## HgCu$_2$SbO$_4$ in I-42m
ML-r2SCAN meta-GGA results
average linear thermal expansion coefficient at 300 K: 11.2 ×10⁻⁶ K⁻¹

## ZnBeO2 in I-42d
ML-r2SCAN, quasi-harmonic to first order results
r²SCAN orientation-averaged coefficient of linear thermal expansion at 300 K: 5.3 ×10⁻⁶ K⁻¹

## MoC in P-6m2
ML-r2SCAN meta-GGA results
average linear thermal expansion coefficient at 300 K: 4.0 ×10⁻⁶ K⁻¹

## AlZn$_2$AgS$_4$ in P2$_1$
ML-r2SCAN, quasi-harmonic to first order results
r²SCAN orientation-averaged coefficient of linear thermal expansion at 300 K: 7.4 ×10⁻⁶ K⁻¹

## Rh$_2$Co$_2$V$_2$PaSc$_2$ in Imm2
ML-r2SCAN, quasi-harmonic to first order results
r²SCAN orientation-averaged coefficient of linear thermal expansion at 300 K: 8.8 ×10⁻⁶ K⁻¹

## Ta7B4Pt6C6 in P-31m
ML-r2SCAN meta-GGA results
average linear thermal expansion coefficient at 300 K: 6.9 ×10⁻⁶ K⁻¹

## ReUY$_3$O$_7$ in P-3m1
ML-r2SCAN meta-GGA results
average linear thermal expansion coefficient at 300 K: 7.3 ×10⁻⁶ K⁻¹

## Ga$_2$BaSiSe$_6$ in P1
ML-r2SCAN, quasi-harmonic to first order results
r²SCAN orientation-averaged coefficient of linear thermal expansion at 300 K: 14.1 ×10⁻⁶ K⁻¹

## Cu$_2$SrGeSe$_2$S$_2$ in P3$_1$21
ML-r2SCAN meta-GGA results
average linear thermal expansion coefficient at 300 K: 13.4 ×10⁻⁶ K⁻¹

## ScAgS$_2$ in R-3m
ML-r2SCAN+rVV10, quasi-harmonic to first order results
r²SCAN orientation-averaged coefficient of linear thermal expansion at 300 K: 12.1 ×10⁻⁶ K⁻¹

## ZnMg$_2$TeSe$_3$ in P-1
ML-r2SCAN+rVV10 results
average linear thermal expansion coefficient at 300 K: 11.6 ×10⁻⁶ K⁻¹

## NbY$_3$Te$_5$ in Cmcm
ML-r2SCAN, quasi-harmonic to first order results
r²SCAN orientation-averaged coefficient of linear thermal expansion at 300 K: 13.3 ×10⁻⁶ K⁻¹